Values estimated by a neural network for known or invented materials.

Calculations on PbRuON2 (C2/m) with ML-r²SCAN yield an estimated band gap of 0.00 eV.
With ML-r2SCAN+rVV10, we obtain for cubic BaNbO3 (110) deposited on cubic Dy2O3 (110) (remark: this method failed a lab check) a work of separation of 1.53 J/m².
Calculations on rubidium tetrafluoroaluminate (P4/mmm, #123) with ML-HSE yield an estimated band gap of 9.20 eV.
With ML-HSE06 + spin-orbit coupling, we obtain for In0.0625Al0.1875Ga0.75P/AlP on a (110) GaP substrate (remark: this method failed a lab check) a hole barrier from the first layer into the second of 0.51 eV.
Calculations on the HfPt3/CdTe (001) interface with ML-r²SCAN yield an interface energy of 1.23 J/m².
With ML-HSE, we obtain for Th3H12Ga2N2Se7 (P2_1, #4) an estimated band gap of 2.55 eV.
With ML-r2SCAN+rVV10, we obtain for the (110) surface of SrLa2Sb2 (I4/mmm) a work function of 2.93 eV.
With ML-r2SCAN+rVV10, we obtain for the sulfur–silicon anti-site defect pair in Sr3Si2S4 (C2/c, #15) (charge: 0) an energy to exchange two nearby atoms of 3.84 eV.